Neural-network predictions for known or invented materials:

At the ML-r²SCAN+rVV10 level, Ta2O5-doped HfO2 glass (13 mol% Ta2O5) (remark: a learned potential made the glass) shows a formation energy per atom of -3.6 eV/atom.
At the ML-r²SCAN+rVV10 level, amorphous Zr65Y35 oxide (remark: a learned potential made the glass) shows a formation energy per atom of -3.7 eV/atom.
According to ML-r²SCAN+rVV10, amorphous Co38K38B13La11 oxide (remark: a learned potential made the glass) has a formation energy per atom of -2.2 eV/atom.
At the ML-r²SCAN+rVV10 level, amorphous Al45Si40Y15 oxide (remark: a learned potential made the glass) shows a formation energy per atom of -3.2 eV/atom.
At the ML-r²SCAN+rVV10 level, GeO2-PbO-ZrO2 glass (molar ratio 38:37:25) (remark: a learned potential made the glass) shows a formation energy per atom of -2.2 eV/atom.
According to ML-r²SCAN+rVV10, Al2O3-Lu2O3-La2O3 glass (21 mol% Lu2O3 and 7 mol% La2O3, balance Al2O3) (remark: a learned potential made the glass) has a formation energy per atom of -3.4 eV/atom.
According to ML-r²SCAN+rVV10, Nb39Ti29H22N10 glass (density 2.011 g/cm³) (remark: a learned potential made the glass) has a formation energy per atom of -0.3 eV/atom.
At the ML-DFT-r2SCAN level, amorphous Fe47B25Hf28 (remark: a learned potential made the glass) shows a formation energy per atom of -0.1 eV/atom.
According to ML-r²SCAN+rVV10, amorphous Si76B15Y9 oxide (remark: a learned potential made the glass) has a formation energy per atom of -3.0 eV/atom.
At the ML-r²SCAN+rVV10 level, Se29Ge26Te24Sb21 glass (remark: a learned potential made the glass) shows a formation energy per atom of 0.0 eV/atom.
According to ML-r²SCAN+rVV10, In2O3-SnO2-ZnO-SiO2 glass (molar ratio 46:27.7:13.1:13.1) (remark: a learned potential made the glass) has a formation energy per atom of -1.9 eV/atom.
At the ML-r²SCAN+rVV10 level, Si0.54Hf0.22B0.19Y0.05O1.14N0.49 glass (remark: a learned potential made the glass) shows a formation energy per atom of -2.5 eV/atom.
According to ML-r²SCAN+rVV10, amorphous La59N36Si5 oxide (remark: a learned potential made the glass) has a formation energy per atom of -3.0 eV/atom.
At the ML-r²SCAN+rVV10 level, Si0.94Ta0.06O1.21N0.54 glass (remark: a learned potential made the glass) shows a formation energy per atom of -2.3 eV/atom.
According to ML-DFT-r2SCAN, glassy W66P18Si16 (remark: a learned potential made the glass) has a formation energy per atom of 0.1 eV/atom.
At the ML-r²SCAN+rVV10 level, amorphous Mo41Si40Zr19 oxide (remark: a learned potential made the glass) shows a formation energy per atom of -2.8 eV/atom.
At the ML-r²SCAN+rVV10 level, B2O3-doped Al2O3 glass (17 mol% B2O3) (remark: a learned potential made the glass) shows a formation energy per atom of -3.1 eV/atom.
According to ML-DFT-r2SCAN, glassy Ta73Al27 (remark: a learned potential made the glass) has a formation energy per atom of 0.0 eV/atom.
At the ML-r²SCAN+rVV10 level, Te47Si19Ge17Sb17 glass (remark: a learned potential made the glass) shows a formation energy per atom of 0.1 eV/atom.
At the ML-r²SCAN+rVV10 level, Lu2O3-HfO2-ZrO2 glass (molar ratio 30.7:44.4:24.8) (remark: a learned potential made the glass) shows a formation energy per atom of -3.7 eV/atom.
At the ML-r²SCAN+rVV10 level, N81Si19 glass (density 2.726 g/cm³) (remark: a learned potential made the glass) shows a formation energy per atom of -0.1 eV/atom.
At the ML-r²SCAN+rVV10 level, amorphous Si29Te57Se10Sn4 (remark: a learned potential made the glass) shows a formation energy per atom of 0.0 eV/atom.
According to ML-DFT-r2SCAN, glassy Cu56Fe33Nb11 (remark: a learned potential made the glass) has a formation energy per atom of 0.2 eV/atom.
At the ML-r²SCAN+rVV10 level, Te40S37Ge23 glass (remark: a learned potential made the glass) shows a formation energy per atom of -0.1 eV/atom.